Estimates for ideal, clean interfaces

## cubic TaN(100) grown on tetragonal TiH2(101)
surrogate r²SCAN+rVV10 results
ideal work of separation: 2.2 J/m2

## α-GaF3(01-12) grown on SiO2(001) [P41212]
surrogate r²SCAN+rVV10 results
ideal work of separation: 2.58 J/m2

## delafossite PtCoO2(01-12) grown on orthorhombic SrN6(011)
surrogate r²SCAN+rVV10 results
remark: this method failed a lab check: work of separation
ideal work of separation: 0.95 J/m2

## Fm-3m CoSi2(110) on P42/mnm MoO2(100)
surrogate r²SCAN+rVV10 results
ideal work of separation: 1.94 J/m2

## cubic Ir(100) grown on tetragonal CuAlSe2(110)
surrogate r²SCAN+rVV10 results
remark: this method failed a lab check: work of separation
ideal work of separation: 2.65 J/m2

## cubic InAs(100) grown on tetragonal Ba2CaWO6(001)
surrogate r²SCAN+rVV10 results
ideal work of separation: 1.26 J/m2

## Pm-3m YB6(110) on Fddd Sc2Te3(001)
surrogate r²SCAN+rVV10 results
remark: this method failed a lab check: work of separation
ideal work of separation: 1.48 J/m2

## orthorhombic HfSi2(010) grown on hexagonal Mg(10-10)
surrogate r²SCAN+rVV10 results
ideal work of separation: 2.19 J/m2